Estimated by a model fitted to DFT

At the ML-r2SCAN+rVV10 level, a Ru5Si3(100)/In4Sn3O12(001) junction (remark: this method failed a lab check: work of separation) shows a work of separation of 2.62 J/m².